Calculated results with some random noise added

[approximate HSE06] beta-Si3N4 (P63/m), single P atom replacing Si in the first coordination shell of B occupying one Si site (remark: some electrons of B_Si–P_Si(-4) may be the host's own; B_Si–P_Si(-4) may not be converged; some electrons of P_Si(-3) may be the host's own): fixed-charge binding energy (q = -4) = -1.3 eV
[approximate HSE06] monoclinic HfO2, nearest-neighbor pair of Y at a Hf site and S at an O site (remark: a level of S_O–Y_Hf may be missing): energy of the +3/+1 transition below the conduction band bottom = 3.84 eV
[approximate HSE06] monoclinic ZrO2, nearest-neighbour configuration of one O atom in an interstitial position and O at an interstitial site: binding energy with the Fermi level at the host's own trapped hole's level = -0.54 eV
[approximate HSE06] α-quartz SiO2, magnesium substituting for silicon next to tin on the silicon site (remark: the host may rearrange around Mg_Si–Sn_Si(0); the host may rearrange around Mg_Si(0)): neutral-state association energy = 1.62 eV
[approximate HSE06] C, interstitial Zr [0], diamond-cubic (remark: r2SCAN's barrier changed by +0.37 eV from the smaller supercell to the larger, so it may not be converged in the cell's size): diffusion barrier (in all three dimensions) = 3.09 eV
[approximate HSE06] SiGe, ordered as zinc blende (the real alloy is random), As_Si-Sb_Si complex: binding energy (positive if they attract) (Fermi level at the conduction band's bottom) = -0.22 eV
[approximate HSE06] ZnTe, interstitial Ca atom [+2], zinc-blende: migration barrier (in all three dimensions) = 1.37 eV
[approximate HSE06] wurtzite AlN (P63mc), Si_Al substitution beside gallium replacing an aluminum atom: binding energy for E_F pinned at the conduction band's bottom = 0.64 eV
[approximate HSE06] wurtzite GaN, B on Ga's site next to C on N's site (remark: B_Ga–C_N(+4) has rearranged away from the named sites; the host may rearrange around C_N(+3)): binding energy (positive if they attract) (Fermi level at the valence band's top) = 2.68 eV
[approximate HSE06] Hf0.5Zr0.5O2 in hafnia's polar orthorhombic form, with Hf and Zr in alternate (001) planes, substitutional Si on the Hf sublattice beside Sc substituting for Hf (remark: some electrons of Sc_Hf–Si_Hf(-3) may be the host's own; some electrons of Si_Hf(-2) may be the host's own): pair binding energy for a Fermi level at the conduction band's bottom = 0.09 eV
[approximate HSE06] bixbyite In2O3, first-neighbour pair formed by an extra O atom between lattice sites and H at an interstitial site: binding energy of the neutral pair = 0.75 eV
[approximate HSE06] ZrSiO4 (I41/amd), nearest-neighbor pair of the zirconium vacancy and a F_O substitution (remark: the host may rearrange around F_O–v_Zr(+1); the host may rearrange around v_Zr(0)): binding energy (positive if they attract) (F_O(+1) + v_Zr(0) → F_O–v_Zr(+1)) = 1.59 eV
[approximate HSE06] cubic Y2O3, germanium in place of one yttrium atom paired with nitrogen replacing an oxygen atom: +3/+1 charge-state transition energy above the VBM = 1.87 eV
[approximate r2SCAN] Ni, substitutional W on the Ni sublattice diffusing with a Ni vacancy, fcc: diffusion barrier (in all three dimensions) = 0.88 eV
[approximate HSE06] BeO, Co in interstitial configuration carrying total charge +1, wurtzite, unpaired electrons: 2: migration barrier (within the (0 0 1) plane) = 0.69 eV
[approximate HSE06] rutile SnO2, Zn-on-Sn substitution and one Nb atom in place of a host Sn atom on neighbouring sites: transition level above valence band (+1/0) = 0.22 eV
[approximate HSE06] bulk 2H-WSe2, O at a site normally held by Se and Ta occupying one W site side by side: position of the 0/-1 level above the VBM = 0.35 eV
[approximate HSE06] alpha-Al2O3 (R-3c), complex of a vacant Al site and a vacancy on the O site (remark: v_Al–v_O(+3) can rearrange into a lower defect; the host may rearrange around v_Al–v_O(+3); the host may rearrange around v_Al(+1); v_Al can rearrange into a lower defect): binding energy (positive if they attract) (v_Al(+1) + v_O(+2) → v_Al–v_O(+3)) = 1.09 eV
[approximate HSE06] diamond cubic Si (Fd-3m), Al_Si-B_Si complex (remark: Al_Si–B_Si(0) may not be converged): binding energy with the Fermi level at the valence band's top = 0.37 eV
[approximate r2SCAN] ZnSe, Cl substituting Se and migrating via a Se vacancy, q = +3, zinc-blende (remark: The guest and the vacancy have formal charges of one sign, so they may repel, and be kept together only by the definition): hopping barrier for long-range diffusion (in all three dimensions) = 1.45 eV
[approximate HSE06] diamond-cubic Ge (Fd-3m), Ga_Ge-V_Ge complex: defect-pair binding energy for Ga_Ge(-1) + v_Ge(-1) → Ga_Ge–v_Ge(-2) = 0.27 eV
[approximate r2SCAN] TiO2 (I41/amd), interstitial As atom in the +5 charge state, anatase: activation energy for migration (in all three dimensions) = 2.02 eV
[approximate r2SCAN] YF3, Ge_i with charge 0, orthorhombic: migration barrier (along [0 1 0]) = 0.74 eV
[approximate HSE06] crystalline InGaZnO4, with Ga and Zn ordered in rows, Zn on the Ga sublattice paired with N substituting for O at nearest-neighbour distance (remark: the host may rearrange around N_O–Zn_Ga(+4); N_O–Zn_Ga(+4) may not be converged; N_O(+5) may not be converged): binding energy when E_F lies at the valence band's top = 1.59 eV
[approximate HSE06] 4H-SiC (P63mc), Al on Si's site next to O on C's site: complex binding energy, Al_Si(-1) + O_C(+1) → Al_Si–O_C(0) = 1.24 eV
[approximate HSE06] rhombohedral LaAlO3 (R-3c), complex of Mg substituting for Al and the O vacancy: defect-pair binding energy for Mg_Al(-1) + v_O(+2) → Mg_Al–v_O(+1) = 0.4 eV
[approximate HSE06] ZnO (P63mc), +1 state of interstitial Cu, wurtzite: migration enthalpy (within the (0 0 1) plane) = 0.57 eV
[approximate HSE06] hexagonal La2O3 (P-3m1), nearest-neighbor pair of an extra, interstitial oxygen atom and substitutional germanium on the lanthanum sublattice: thermodynamic +1/-1 level above the valence band = 1.26 eV
[approximate HSE06] ZnS (F-43m), interstitial Na atom with charge +1, zinc-blende: migration barrier (in all three dimensions) = 1.08 eV
[approximate HSE06] zinc-blende GaSb, Si on Sb's site next to Te on Sb's site: neutral-state association energy = 0.59 eV
[approximate HSE06] CuAu-I ordered InGaAs2 (P-4m2), Be on Ga's site next to S on As's site, an ordered alloy: binding energy, neutral complex from neutral partners = 1.44 eV
[approximate r2SCAN] cuprite Cu2O, interstitial Ti atom in the +2 charge state (remark: At the lowest form or the saddle a carrier is only weakly bound, and spreads over much of the supercell; The lowest form's or the saddle's largest moves, in the smaller cell and then in HSE06, add up to over 0.8 Å, so HSE06's value is less sure; At the highest saddle the closed shell isn't the lowest electronic state): activation energy for migration (in all three dimensions) = 0.44 eV